Estimates from a network trained on simulations for real and hypothetical materials

[an ML model of a dielectric-dependent hybrid+SOC] BaZrxTi1−xO3 (x = 0.25)/NaTaO3 heterostructure on BiAlO3(001) (remark: this method failed a lab check): valence band offset ΔEv (positive if lower in NaTaO3) = 0.51 eV